TiAl(101) deposited on NaF(001) by ML-r²SCAN+rVV10 with HSE06 band edges -> Schottky barrier to the conduction band 2.47 eV
Mo2O5(SeO4) in P-1 by ML-DD-r²SCANH with spin-orbit coupling -> estimated energy gap 4.24 eV